Ni(001)/wolframite-type MgWO₄(010) stack
functional: ML-r2SCAN+rVV10 with HSE06 band edges
barrier height ΦBn: 0.7 eV

Ni(001) on Li3PO4(110) (lithiophosphate structure)
functional: ML-r2SCAN+rVV10 with HSE06 band edges
barrier height ΦBn: 4.4 eV

Au(001)/wurtzite-type AlN(11−20) stack
functional: ML-r2SCAN+rVV10 with HSE06 band edges
barrier height ΦBn: 3.3 eV

V(110) on NaTaO3(010) (orthorhombic perovskite structure)
functional: ML-r2SCAN+rVV10 with HSE06 band edges
barrier height ΦBn: 0.1 eV

Zr(0001)/trigonal boria-type B₂O₃(01−11) stack
functional: ML-r2SCAN+rVV10 with HSE06 band edges
barrier height ΦBn: 3.1 eV

CuPd(110)/lithium niobate-type LiTaO₃(11−20) stack
functional: ML-r2SCAN+rVV10 with HSE06 band edges
barrier height ΦBn: 1.7 eV

Nb(110)/ilmenite-type MgTiO₃(0001) stack
functional: ML-r2SCAN+rVV10 with HSE06 band edges
barrier height ΦBn: 0.5 eV

Cr(110)/La-terminated X1 oxyorthosilicate-type La₂SiO₅(010) stack
functional: ML-r2SCAN+rVV10 with HSE06 band edges
barrier height ΦBn: 1.9 eV

Ag(001)/wolframite-type InTaO₄(010) stack
functional: ML-r2SCAN+rVV10 with HSE06 band edges
barrier height ΦBn: 2.1 eV

Pb(111)/X1 oxyorthosilicate-type La₂SiO₅(100) stack
functional: ML-r2SCAN+rVV10 with HSE06 band edges
barrier height ΦBn: 2.7 eV

Au(111)/rock salt-type BaO(001) stack
functional: ML-r2SCAN+rVV10 with HSE06 band edges
barrier height ΦBn: 2.6 eV

Ga(010)/scheelite-type SrMoO₄(001) stack
functional: ML-r2SCAN+rVV10 with HSE06 band edges
barrier height ΦBn: 0.8 eV

Bi(0001)/rock salt-type MgO(110) stack
functional: ML-r2SCAN+rVV10 with HSE06 band edges
barrier height ΦBn: 3.7 eV

CuAu(101)/rock salt-type ScN(001) stack
functional: ML-r2SCAN+rVV10 with HSE06 band edges
barrier height ΦBn: 0.0 eV

W(110) on ZrO2(001) (baddeleyite structure)
functional: ML-r2SCAN+rVV10 with HSE06 band edges
barrier height ΦBn: 1.2 eV

Cr(110)/GeO₂(101) (rutile type) stack
functional: ML-r2SCAN+rVV10 with HSE06 band edges
barrier height ΦBn: 0.4 eV

Ag(001)/orthorhombic perovskite-type CaTiO₃(001) stack
functional: ML-r2SCAN+rVV10 with HSE06 band edges
barrier height ΦBn: 0.3 eV

V(110)/orthorhombic perovskite-type LaInO₃(001) stack
functional: ML-r2SCAN+rVV10 with HSE06 band edges
barrier height ΦBn: 0.6 eV

Ce(001)/TiO2-terminated cubic perovskite-type BaTiO₃(001) stack
functional: ML-r2SCAN+rVV10 with HSE06 band edges
barrier height ΦBn: -0.2 eV

Zn(0001)/monazite-type LaPO₄(010) stack
functional: ML-r2SCAN+rVV10 with HSE06 band edges
barrier height ΦBn: 3.3 eV

Au(111)/baryte-type BaSO₄(001) stack
functional: ML-r2SCAN+rVV10 with HSE06 band edges
barrier height ΦBn: 4.9 eV

NiAl(110)/zircon-type ScPO₄(100) stack
functional: ML-r2SCAN+rVV10 with HSE06 band edges
barrier height ΦBn: 2.0 eV

Pb(111)/TiO2-terminated cubic perovskite-type SrTiO₃(001) stack
functional: ML-r2SCAN+rVV10 with HSE06 band edges
barrier height ΦBn: 0.3 eV

Pt(001)/calcite-type MgCO₃(10−14) stack
functional: ML-r2SCAN+rVV10 with HSE06 band edges
barrier height ΦBn: 3.6 eV